Machine-learning estimates, not calculations

film of hexagonal SrPd5 (10-10) on L12 ScRh3 (100) by ML-estimated r2SCAN+rVV10 => separation work 3.67 J/m²
film of tetragonal Mn3Ga (001) on TaN (10-11) [P-62m] by ML-estimated r2SCAN+rVV10 => separation work 3.26 J/m²
film of B2 TbMg (100) on L-Mg2NF (001) by ML-estimated r2SCAN+rVV10 (remark: this method failed a lab check: work of separation) => separation work 1.54 J/m²
film of tetragonal Ti5Si4 (001) on L12 ScRh3 (111) by ML-estimated r2SCAN+rVV10 => separation work 4.28 J/m²
film of SiC (100) [F-43m] on cubic HfPdSn (100) by ML-estimated r2SCAN+rVV10 => separation work 3.95 J/m²
film of chalcopyrite CuInTe2 (001) on trigonal CdAs2O6 (10-11) by ML-estimated r2SCAN+rVV10 => separation work 0.51 J/m²
film of fcc Pt (110) on cubic TiC (100) by ML-estimated r2SCAN+rVV10 => separation work 3.3 J/m²
V (110) on a Mo-terminated Mo3Si (001) (A15 structure) substrate by ML-estimated r2SCAN+rVV10 (remark: this method has passed no lab check, and failed one on pairs that react) => ideal work of separation (W_sep) 5.16 J/m²
film of fcc Rh (111) on cubic Mo3Ge (100) by ML-estimated r2SCAN+rVV10 => separation work 4.62 J/m²
film of α-Ta (110) on hexagonal Mo2GaC (0001) by ML-estimated r2SCAN+rVV10 => separation work 6.09 J/m²
film of hexagonal La (0001) on tetragonal MoSi2 (110) by ML-estimated r2SCAN+rVV10 => separation work 2.85 J/m²
film of orthorhombic Cu2GeTe3 (010) on tetragonal ZrO2 (001) by ML-estimated r2SCAN+rVV10 (remark: this method failed a lab check: work of separation) => separation work 0.32 J/m²
film of cubic BaMoO3 (111) on orthorhombic AlTaO4 (010) by ML-estimated r2SCAN+rVV10 (remark: this method failed a lab check: work of separation) => separation work 1.85 J/m²
film of γ′-Cu3Al (001) on γ-Li3PO4 (110) by ML-estimated r2SCAN+rVV10 (remark: this method failed a lab check: work of separation) => separation work 0.67 J/m²
film of CrB-type TaB (111) on chalcopyrite AgGaTe2 (110) by ML-estimated r2SCAN+rVV10 (remark: this method failed a lab check: work of separation) => separation work 1.73 J/m²
Fm-3m HfN(100) on P3121 GeO2(10-11) by ML-estimated r2SCAN+rVV10 (remark: this method failed a lab check: work of separation) => separation work 2.99 J/m²